Estimates from a network trained on simulations for possibly hypothetical materials

We ran ML-r²SCAN on the neutral V_Fe defect in intermetallic Fe3Pd (space group Pm-3m) (Fe-rich limit) and found that its E_f is 1.33 eV.
We ran ML-r2SCAN+rVV10 on the neutral V_S defect in CaMnSiS4 (space group C2/c) (S-rich limit) and found that its E_f is 2.90 eV.
When a neutral Cu vacancy in MnCu (space group R-3m) (Cu-rich) is calculated with ML-r²SCAN, the E_f is 1.12 eV.
We ran ML-r2SCAN+rVV10 on the neutral V_Cd defect in cadmium sulfide (Cd4S7) (space group R3) (Cd-rich limit) and found that its E_f is 2.29 eV.
When the neutral V_O defect in Cu4Ge3O8 (space group R-3m) (O-rich limit) is calculated with ML-r²SCAN, the E_f is 3.90 eV.
We ran ML-r2SCAN+rVV10 on a neutral Sr vacancy in Cu2SrTe3 (space group Imm2) (Sr-rich) and found that its E_f is 4.81 eV.
We ran ML-r²SCAN on the neutral V_Co defect in intermetallic ZrCo4Sn (space group F-43m) (Co-rich limit) and found that its E_f is 0.72 eV.
When the neutral V_Ba defect in barium chromium titanium selenide (Ba2CrTiSe6) (space group P-3m1) (Ba-rich limit) is calculated with ML-r2SCAN+rVV10, the E_f is 6.38 eV.
We ran ML-r²SCAN on the neutral V_S defect in potassium scandium molybdenum sulfide (KScMo12S26) (space group P-6) (S-rich limit) and found that its E_f is 2.41 eV.
We ran ML-r2SCAN+rVV10 on a neutral Cu vacancy in CuCd2GaSe4 (space group I-4) (Cu-rich) and found that its E_f is 0.43 eV.
We ran ML-r2SCAN+U on the neutral V_O defect in radium titanium oxide (RaTiO3) (space group Amm2) (O-rich limit) and found that its E_f is 5.54 eV.
When a neutral Se vacancy in NaBiP2Se6 (space group P21) (Se-rich) is calculated with ML-r²SCAN, the E_f is 0.90 eV.
We ran ML-r²SCAN on the neutral V_Bi defect in barium bismuth aluminum oxide (Ba4BiAlO8) (space group Cmmm) (Bi-rich limit) and found that its E_f is 7.40 eV.
When the neutral V_Ag defect in intermetallic AgGa2 (space group I4/mmm) (Ag-rich limit) is calculated with ML-r²SCAN, the E_f is 0.29 eV.
When a neutral Sn vacancy in SiSn7Bi21Pb3 (space group P4/mmm) (Sn-rich) is calculated with ML-r2SCAN+rVV10, the E_f is 0.43 eV.
When the neutral V_Sb defect in radium silver antimonide (RaAgSb) (space group P6_3/mmc) (Sb-rich limit) is calculated with ML-r²SCAN, the E_f is 3.47 eV.